Estimates for ideal, clean interfaces

{"formula": "Ba(110) on Mo2N(101) (anti-anatase structure)", "xc": "ML-estimated r2SCAN+rVV10", "remark": "this method has passed no lab check, and failed one on pairs that react", "work of separation [J/m^2]": 2.37}
{"formula": "P4/nmm LaSF(001) on F4̄3m TiNiSn(100)", "xc": "ML-estimated r2SCAN+rVV10", "work of separation [J/m^2]": 2.13}
{"formula": "film of Re(0001) on MoB(110)", "xc": "ML-estimated r2SCAN+rVV10", "remark": "this method has passed no lab check, and failed one on pairs that react", "work of separation [J/m^2]": 4.59}
{"formula": "Pnma Ni3B(010) on Fm-3m Ni(111)", "xc": "ML-estimated r2SCAN+rVV10", "work of separation [J/m^2]": 4.88}
{"formula": "P6₃/mcm Hf₅Ge₃(0001) on P6₃/mmc MnSb(101̄1)", "xc": "ML-estimated r2SCAN+rVV10", "work of separation [J/m^2]": 2.78}
{"formula": "P6₃/mmc Mo₂GaC(0001) on Fm3̄m Ir(111)", "xc": "ML-estimated r2SCAN+rVV10", "work of separation [J/m^2]": 6.04}
{"formula": "P6̄m2 LiPd(0001) on P6₃/mmc Sr(101̄1)", "xc": "ML-estimated r2SCAN+rVV10", "work of separation [J/m^2]": 2.41}
{"formula": "P-3m1 Ta2C(0001) on P63/mmc Ti3Al(20-21)", "xc": "ML-estimated r2SCAN+rVV10", "work of separation [J/m^2]": 4.86}
{"formula": "P4/mmm CuAu(101) on Pm3̄m CsPbBr₃(100)", "xc": "ML-estimated r2SCAN+rVV10", "remark": "this method failed a lab check: work of separation", "work of separation [J/m^2]": 0.71}
{"formula": "P6/mmm HfB₂(112̄0) on Fd3̄m LuRh₂(111)", "xc": "ML-estimated r2SCAN+rVV10", "work of separation [J/m^2]": 4.56}
{"formula": "film of Y(0001) on Si-terminated La₂SiO₅(010)", "xc": "ML-estimated r2SCAN+rVV10", "remark": "this method failed a lab check: a work of adhesion's change between two substrates", "work of separation [J/m^2]": 1.36}
{"formula": "P4/mmm FeNi(100) on P42/nmc ZrO2(001)", "xc": "ML-estimated r2SCAN+rVV10", "remark": "this method failed a lab check: work of separation", "work of separation [J/m^2]": 2.19}